Machine-learning estimates, not calculations

compound & functional & remark & work of separation W$_{sep}$ [J/m2] \\
\hline
CdF$_{2}$ (110)/CuPd (110) interface & estimated r2SCAN+rVV10 & this method failed a lab check: a work of adhesion's change between two substrates & 1.2 \\
film of HfW$_{2}$ (111) on Cs$_{2}$GeF$_{6}$ (111) & estimated r2SCAN+rVV10 & this method failed a lab check: work of separation & 1 \\
C2/m TiO(20-1) on R-3m As(0001) & estimated r2SCAN+rVV10 & - & 1.4 \\
I4/mcm TiSb2(112) on P63mc BeO(0001)A & estimated r2SCAN+rVV10 & this method failed a lab check: work of separation & 1.5 \\
Pnnm Pd2B(110) on Pm-3m CoGa(111) & estimated r2SCAN+rVV10 & - & 3.4 \\
film of CuAl$_{2}$ (101) on TiSi (210) & estimated r2SCAN+rVV10 & - & 2.5 \\
Ag2BaSnS4(001) deposited on K2PtCl4(001) & estimated r2SCAN+rVV10 & - & 0.2 \\
film of LaRu$_{2}$ (111) on Ta$_{3}$AlC$_{2}$ (0001) & estimated r2SCAN+rVV10 & - & 3.4 \\
Immm Ti3B4(001) on F-43m AlP(110) & estimated r2SCAN+rVV10 & this method failed a lab check: work of separation & 2.1 \\
film of ZrN (100) on HoTl (100) & estimated r2SCAN+rVV10 & - & 2.2 \\
film of RhSi (110) on GaAs (110) & estimated r2SCAN+rVV10 & this method failed a lab check: work of separation & 1.3 \\
film of CoPt (001) on Ta$_{4}$N$_{5}$ (001) & estimated r2SCAN+rVV10 & - & 3.1 \\
film of TaSi$_{2}$ (0001) on LaCd (111) & estimated r2SCAN+rVV10 & - & 2.5 \\
film of BiOF (001) on tetragonal HfO$_{2}$ (100) & estimated r2SCAN+rVV10 & - & 0.9 \\
P63/mmc Ru(10-10) on Fm-3m ScSe(100) & estimated r2SCAN+rVV10 & - & 2.7 \\
film of CaMoO$_{4}$ (101) on SrWO$_{4}$ (101) & estimated r2SCAN+rVV10 & - & 1.2 \\
Im-3m Ta(110) on P21 Te2O5(001) & estimated r2SCAN+rVV10 & this method failed a lab check: work of separation & 3.7 \\
film of InSe (0001) [P6$_{3}$/mmc] on PbBr$_{2}$ (001) & estimated r2SCAN+rVV10 & - & 0.2 \\
LiAlO$_{2}$ (100)/Fe (110) interface & estimated r2SCAN+rVV10 & this method failed a lab check: a work of adhesion's change between two substrates & 0.9 \\
film of rhombohedral BaTiO$_{3}$ (11$\bar{2}$0) on MgAl$_{2}$O$_{4}$ (110) & estimated r2SCAN+rVV10 & - & 2.6 \\
film of TiSi$_{2}$ (010) [Cmcm] on PtSi (011) & estimated r2SCAN+rVV10 & - & 2.9 \\
Ibam Ba2ZnSb2(010) on I23 Bi12SiO20(100) & estimated r2SCAN+rVV10 & - & 1 \\
film of SmRh (100) on BaAg$_{5}$ (11$\bar{2}$1) & estimated r2SCAN+rVV10 & - & 2.5 \\
film of PbF$_{2}$ (111) on cubic GeTe (100) & estimated r2SCAN+rVV10 & - & 0.4 \\
film of Pb (111) on BaAg$_{2}$ (011) & estimated r2SCAN+rVV10 & - & 1.1 \\
film of TiSi$_{2}$ (111) [Fddd] on BaB$_{2}$Se$_{6}$ (001) & estimated r2SCAN+rVV10 & this method failed a lab check: work of separation & 0.4 \\
film of TaNi$_{2}$ (001) on KAs (010) & estimated r2SCAN+rVV10 & this method failed a lab check: work of separation & 1.4 \\
Im-3m Fe(110) on P63/mmc AgAlO2(10-10) & estimated r2SCAN+rVV10 & this method failed a lab check: work of separation & 2 \\
film of Y$_{2}$C$_{3}$ (110) on cubic CsPbBr$_{3}$ (100) & estimated r2SCAN+rVV10 & this method failed a lab check: work of separation & 1.3 \\
C2/m CuAl(11-2) on P63mc InN(11-20) & estimated r2SCAN+rVV10 & this method failed a lab check: work of separation & 2.3 \\
film of NbSe$_{2}$ (0001) on Te$_{2}$O$_{5}$ (100) & estimated r2SCAN+rVV10 & this method failed a lab check: work of separation & 0.4 \\
film of PaAs (100) on ThN (100) & estimated r2SCAN+rVV10 & - & 1.7 \\